- CuFeRh₂O₅ (P-6m2): ML-r²SCAN+U shear elastic modulus 53 GPa
- TlIn4BiTe2S4 (Cmc21): ML-r²SCAN+rVV10 shear elastic modulus 13.1 GPa
- Pr₃FeAs₇Se (P4₂/m): ML-DFT-r2SCAN shear elastic modulus 42.0 GPa
- La₂Sc₂CIn₂ (I4/mmm): ML-r²SCAN+rVV10 shear elastic modulus 38.9 GPa